Estimates, from a fitted model

Columns: ML-estimated characteristic Debye temperature [K]; ML-estimated bulk modulus [GPa]; ML-estimated enthalpy of formation ΔH_f [eV/atom]; ML-estimated highest phonon frequency [cm⁻¹]
LuBiIr intermetallic: 191 122 -0.73 174
Ce3Pd20As6: 226 129 -0.66 237
NiCu2O2 (nickel copper oxide): 294 124 -0.8 615
CoMoAs2 (cobalt molybdenum arsenide): 384 153 -0.32 321
LaF2: 312 80 -3.9 338
Y0.1Bi1.9O3 (yttrium bismuth oxide): 240 63 -1.4 634
Rh23Si6: 358 246 -0.41 342
CuMn2Sr2P2O2: 314 75 -1.6 491
TaSnO2 (tantalum tin oxide) (P63/mmc): 295 134 -2.0 632
MgZrCu2Sn2 intermetallic: 348 86 -0.38 261
Cu2.9Ag0.1SbSe4: 235 62 -0.22 219
Ga2Sr0.02Pb0.98O4 (gallium strontium lead oxide): 304 62 -1.9 821
Lu2Be3Si6O18: 628 164 -3.3 1196
Sr3K2 intermetallic: 119 7.8 -0.02 125
GdCdCu4: 270 103 -0.22 253
LaAl2Co5 intermetallic (I4/mmm): 353 119 -0.31 353
Ag3NiY9Ba3S19: 279 67 -2.0 355
ZrIr2In: 297 217 -0.73 201
Ce2Rh: 143 43.8 -0.57 164
Pd2B4Ru5: 429 280 -0.23 669
Pb0.5Pt0.5Br2 (lead platinum bromide): 112 19.0 -0.67 223
YBe13 intermetallic (Fm-3c): 1009 116 -0.18 860
Fe0.68Mn0.32 intermetallic: 445 135 -0.02 312
BaCo2O9 (barium cobalt oxide) (P6/mmm): 274 39.6 -1.0 961